Neither calculated nor measured, every value below is a machine-learned model's estimate of what the named method would find. Some random noise has been added.

Modelling the Sn-on-Ge substitution at an interface site in the VGe2/Ge(110) stack (remark: an idealized interface) with estimated DFT-r2SCAN, one finds that the segregation energy per dopant atom is about -0.14 eV.
In the estimated DFT-r2SCAN description of the Ti interstitial at the interface that SiGe(110) forms with Pt2Si (remark: an idealized interface), the segregation energy (energy change on moving the dopant from inside the semiconductor to its most stable interface site) is -1.98 eV.
The estimated DFT-r2SCAN result for the interfacial dopant segregation energy of a single Na interstitial in the interfacial region of TiNi2Ga/Ge(110) (remark: an idealized interface) is -0.6 eV.
The entry for Ti at an interstitial site at the boundary between Si(100) and a film of VIr (remark: an idealized interface) records the estimated DFT-r2SCAN segregation energy per dopant atom as about -1.95 eV.
We consider S on the Si sublattice at an interface site in the TaN/Si(111) stack (remark: an idealized interface), for which the estimated DFT-r2SCAN dopant segregation energy is -0.9 eV.
Estimated DFT-r2SCAN predicts the interface segregation energy (referenced to the dopant inside the semiconductor, negative if the best interface site attracts it) for S at an interstitial site at the buried interface of RhSi (FeSi type)-covered Si(110) (remark: an idealized interface) to be -1.87 eV.
The value we adopt for the estimated DFT-r2SCAN segregation energy (best interface site versus semiconductor bulk, negative values favour pile-up) of a single Al atom replacing Si at an interface site in the YZn3/Si(110) stack (remark: an idealized interface) is -1.01 eV.
The segregation energy (negative when the best interface site is more stable than a site inside the semiconductor) for YGe (CrB type) on Si(110) with interstitial O at the interface (remark: an idealized interface), according to estimated DFT-r2SCAN, is -1.5 eV.
For Na on Ge(111) with the Zn_Ge substitutional defect at the interface (remark: an idealized interface), we find the estimated DFT-r2SCAN interfacial segregation energy to be -0.5 eV.
The estimated DFT-r2SCAN segregation energy (energy change on moving the dopant from inside the semiconductor to its most stable interface site) for a single W interstitial at the Ge(111) face beneath a layer of VSi2 (remark: an idealized interface) is -3.7 eV.
Within estimated DFT-r2SCAN, the segregation energy (dopant energy at the best interface site minus that inside the semiconductor) for an extra Cu atom between lattice sites at an interface site in the Y3Si5/Ge(111) stack (remark: an idealized interface) comes to -0.9 eV.
For a system consisting of the Ni_i defect sitting between the BaGe6 film and the Si(100) surface (remark: an idealized interface), the estimated DFT-r2SCAN interfacial segregation energy (energy at the preferred interface site, taking the semiconductor interior as zero) is -1.2 eV.
Estimated DFT-r2SCAN | the Cr_i defect at the interface that Si(100) forms with K (bcc) (remark: an idealized interface) | minimum segregation energy (interface minus semiconductor interior, at the most favourable site) | -1.2 eV
In this work, the best-site segregation energy (interface minus semiconductor interior) for an extra F atom between lattice sites at the Si(100) face beneath a layer of ScPd2Ga (relaxed from COD 1523491) (remark: an idealized interface) at the estimated DFT-r2SCAN level is -1.1 eV.
For the W interstitial at the interface of W on Si(100) (remark: an idealized interface), we find the estimated DFT-r2SCAN segregation energy (negative when the best interface site is more stable than a site inside the semiconductor) to be -2.7 eV.
The estimated DFT-r2SCAN data give the interface segregation energy for one Zr atom in an interstitial position at the Ge(111) face beneath a layer of Gd3Si5 (remark: an idealized interface) as about -2.7 eV.
